Machine-learning estimates, not calculations

Pt (111) deposited on Mo2B (101) (CuAl2 structure); ML-r²SCAN+rVV10 (remark: this method has passed no lab check, and failed one on pairs that react); ideal work of separation: 4.94 J/m2
hexagonal CuScO2 (11-20) on cubic C (100); ML-r²SCAN+rVV10; ideal work of separation: 2.21 J/m2
body-centered tetragonal In (001) on orthorhombic CaMnO3 (010); ML-r²SCAN+rVV10 (remark: this method failed a lab check: work of separation); ideal work of separation: 1.56 J/m2
kagome CoSn (20-21) on cementite-type Cr3C (001); ML-r²SCAN+rVV10; ideal work of separation: 4.16 J/m2
tetragonal Pd4S (110) on orthorhombic BiF3 (100); ML-r²SCAN+rVV10 (remark: this method failed a lab check: work of separation); ideal work of separation: 1.01 J/m2
Fm-3m Mg2Ge(111) on C2/c ZrMo2O8(20-1); ML-r²SCAN+rVV10; ideal work of separation: 1.16 J/m2
cubic V3Sb (100) on rhombohedral CdCl2 (0001); ML-r²SCAN+rVV10 (remark: this method failed a lab check: work of separation); ideal work of separation: 0.58 J/m2
CsCl-type NdCd (111) on tetragonal Hf2Si (001); ML-r²SCAN+rVV10; ideal work of separation: 2.71 J/m2